| Compound | Symmetry | Case | Functional | Remark | Result |
|---|---|---|---|---|---|
| a-Al26.5B10.7Si2.4O60.5 | - | - | ML-r2SCAN+rVV10 | a learned potential made the glass | ρ 2.80 g/cm³ |
| Sr5Sc3Al3V4O24 | P21 | - | ML-hybrid DFT (HSE06) | - | electronic part of the relative permittivity (εel) 3.37 |
| wolfram (W) | - | dilute Pd solute | ML-DFT (r2SCAN) | - | solution energy E_sol (elemental solute reference) 1.48 eV |
| Sc3CoZn | Fmmm | - | ML-DFT (r2SCAN) | - | modulus of rigidity 23.4 GPa |
| diphosphorus triselenide (P2Se3) | R-3m | (0001)-oriented surface | ML-r2SCAN+D4 | - | surface energy per unit area 0.14 J m-2 |
| TlNaSb2Se4 | P2/c | (100)-oriented surface | ML-r2SCAN+rVV10 | - | ionization potential 4.72 eV |
| VPdAsO | P4/nmm | - | ML-DFT (r2SCAN) | - | bulk modulus B0 107 GPa |
| interface of β-Al1.25Ga0.75O3 with β-Al0.5Ga1.5O3 on β-AlIn0.25Ga0.75O3(−201) | - | - | an ML model of a dielectric-dependent hybrid + SOC | this method failed a lab check | valence-band edge of β-Al1.25Ga0.75O3 above that of β-Al0.5Ga1.5O3 -0.25 eV |
| MnFe3Co4 | P4/mmm | - | ML-DFT (r2SCAN) | - | intraband plasma frequency 5.41 eV |
| Sc3La2Fe6 | R-3m | - | ML-r2SCAN+rVV10 | - | modulus of rigidity 28.8 GPa |
| HfTaSiP metallic glass (atomic ratio Hf:Ta:Si:P = 60:5:12:23) | - | - | ML-DFT (r2SCAN) | a learned potential made the glass | ρ 11.61 g/cm³ |
| Y3ScS6 | Ia-3 | Y_{i} migration, ion charge: 3, path: the easiest | ML-HSE06 on a learned potential's paths | - | migration energy ΔEm 1.77 eV |